Predictions of a model fitted to DFT:

Calculations on a film of cubic Mg2Ge(111) on rhombohedral NaHoS2(10-14) with ML-r2SCAN+rVV10 with HSE06 band edges (remark: 4f levels left out) yield a valence offset (film less substrate) of 2.59 eV.

With ML-r2SCAN+rVV10 with HSE06 band edges, we obtain for a film of triclinic Bi4O7(010) on orthorhombic Ca3AsN(110) a valence offset (film less substrate) of -1.70 eV.

With ML-r2SCAN+rVV10 with HSE06 band edges, we obtain for a film of hexagonal CuI(11-20) on rhombohedral KYS2(0001) a valence offset (film less substrate) of -1.84 eV.

With ML-r2SCAN+rVV10 with HSE06 band edges, we obtain for a film of orthorhombic Rh2O3(100) on chalcopyrite CaGeN2(001) a valence offset (film less substrate) of 0.08 eV.

Calculations on a film of orthorhombic YAlO3(110) on orthorhombic KCuO2(110) with ML-r2SCAN+rVV10 with HSE06 band edges yield a valence offset (film less substrate) of -0.13 eV.

Calculations on Pa-3 MgTe2(110) on P-4m2 Si3Ge(112) [diamond structure (110)] with ML-r2SCAN+rVV10 with HSE06 band edges yield a valence offset (film less substrate) of -0.63 eV.

With ML-r2SCAN+rVV10 with HSE06 band edges, we obtain for a film of tetragonal CaO2(001) on cubic GaN(100) a valence offset (film less substrate) of -0.33 eV.

With ML-r2SCAN+rVV10 with HSE06 band edges, we obtain for a film of perovskite CaSnO3(001) on hexagonal WS2(0001) a valence offset (film less substrate) of -2.16 eV.

With ML-r2SCAN+rVV10 with HSE06 band edges, we obtain for a film of trigonal GeO2(10-10) on orthorhombic Rb2PtS2(011) a valence offset (film less substrate) of -3.72 eV.

Calculations on a film of rhombohedral RbHoS2(0001) on rhombohedral Al2O3(01-12) with ML-r2SCAN+rVV10 with HSE06 band edges (remark: 4f levels left out) yield a valence offset (film less substrate) of 5.78 eV.

With ML-r2SCAN+rVV10 with HSE06 band edges, we obtain for a film of rhombohedral RbLuSe2(0001) on tetragonal CuGaTe2(110) a valence offset (film less substrate) of 0.76 eV.

Calculations on a film of orthorhombic PbZrO3(011) on hexagonal BaAgP(11-20), coincidence cell 3 with ML-r2SCAN+rVV10 with HSE06 band edges yield a valence offset (film less substrate) of -2.59 eV.